Machine-learning estimates, not calculations

WC(10-10)/TaN(10-11) [P-62m] interface by ML-estimated r2SCAN+rVV10 → work of separation 3.71 J/m²